A fitted model's guesses for possibly hypothetical materials (not first-principles results):

* titanium disulfide (space group P-3m1, No. 164), P-on-S substitution (PS), at the allowed chemical potentials that minimize its formation energy: ML-r²SCAN+rVV10 with HSE06 band edges (remark: further charges may be stable) formation energy (EF = Eg/2) 1.5 eV
* SrMgO2 (space group Cmcm), Mg vacancy, in the growth that favours it most: ML-r²SCAN with HSE06 band edges (remark: further charges may be stable) formation energy (EF = Eg/2) 0.9 eV
* Bi2O2(TeO3) (space group Aem2, No. 39), N-on-O substitution (NO), at the allowed chemical potentials that minimize its formation energy: ML-r²SCAN+rVV10 with HSE06 band edges (remark: further charges may be stable) formation energy (EF = Eg/2) 3.1 eV
* CdAl4As4Se (space group R3m, No. 160), S at an interstitial site (S_i), at the allowed chemical potentials that minimize its formation energy: ML-r²SCAN with HSE06 band edges (remark: further charges may be stable) formation energy (EF = Eg/2) 2.3 eV
* Sr4Be4Ge19 (space group I-43m, No. 217), Ga-on-Ge substitution (GaGe): an ML model of the study of a defect (r²SCAN, against HSE06's band edges) (remark: further charges may be stable) defect formation energy at mid-gap under the most favorable growth conditions 0.0 eV
* La3Mn5S6O6 (space group Pma2, No. 28), O-site vacancy (VO), at the allowed chemical potentials that minimize its formation energy: ML-r²SCAN with HSE06 band edges (remark: further charges may be stable) formation energy (EF = Eg/2) 0.9 eV
* Ba2SrTeO6 (space group R-3, No. 148), F-on-O substitution (FO), at the allowed chemical potentials that minimize its formation energy: ML-r²SCAN with HSE06 band edges (remark: further charges may be stable) formation energy (EF = Eg/2) 0.9 eV
* Ba3ScBi3 (space group Cmce), Tm on Ba's site: an ML model of the study of a defect (r²SCAN+rVV10, against HSE06's band edges, with one trapped carrier's self-interaction removed) (remark: further charges may be stable) defect formation energy at mid-gap under the most favorable growth conditions 1.1 eV
* neodymium orthoborate (space group R-3c, No. 167), Si-on-B substitution (SiB), at the allowed chemical potentials that minimize its formation energy: ML-r²SCAN with HSE06 band edges (remark: further charges may be stable) formation energy (EF = Eg/2) 1.7 eV
* Al12C5S8 (space group I-4), N on S's site: an ML model of the study of a defect (r²SCAN+rVV10, against HSE06's band edges, with one trapped carrier's self-interaction removed) (remark: further charges may be stable) defect formation energy at mid-gap under the most favorable growth conditions 2.4 eV
* SrP8 (space group P-1, No. 2), antisite Sr on the P sublattice (SrP), at the allowed chemical potentials that minimize its formation energy: ML-r²SCAN with HSE06 band edges (remark: further charges may be stable) formation energy (EF = Eg/2) 2.6 eV
* Cu2InAlSeS3 (space group P1, No. 1), Li-on-In substitution (LiIn): an ML model of the study of a defect (r²SCAN, against HSE06's band edges) (remark: further charges may be stable) defect formation energy at mid-gap under the most favorable growth conditions 0.7 eV